Machine-learning estimates:

Within ML-HSE06 + SOC, the In0.125Al0.875As0.25P0.75–MgS heterointerface, pseudomorphic on InP(001) (remark: this method failed a lab check) is found to have a conduction band discontinuity ΔE_c (positive if higher in MgS) of 0.64 eV.

Within ML-HSE06 + SOC, the Si1−xSnx (x = 0.03125)–Ge heterointerface, pseudomorphic on MgS(110) (remark: this method failed a lab check) is found to have a conduction band discontinuity ΔE_c (positive if higher in Ge) of 0.31 eV.

Within ML-HSE06 + SOC, the GaAs1−xSbx (x = 0.5)–AlAs1−xSbx (x = 0.5) heterointerface, pseudomorphic on GaSb(001) (remark: this method failed a lab check) is found to have a conduction band discontinuity ΔE_c (positive if higher in AlAs0.5Sb0.5) of 0.57 eV.

Within ML-HSE06 + SOC, the Si1−xGex (x = 0.96875)–In0.8125Al0.1875As0.6875P0.3125 heterointerface, pseudomorphic on InP(001) (remark: this method failed a lab check) is found to have a conduction band discontinuity ΔE_c (positive if higher in In0.8125Al0.1875As0.6875P0.3125) of 0.08 eV.